formula & space group & system & functional & result \\
\hline
Zr$_2$N$_2$S & P2$_1$ & - & ML-r2SCAN meta-GGA & average lattice thermal conductivity κ$_L$ at 300 K without isotope scattering (Boltzmann transport equation, r2SCAN) 11.8 W/(m·K) \\
Cs$_3$SnTe$_3$ (cesium tin telluride) & C2/c & absolute temperature 300 K & ML-r²SCAN+rVV10 & lattice thermal conductivity without isotope scattering 0.250 W/(m·K) \\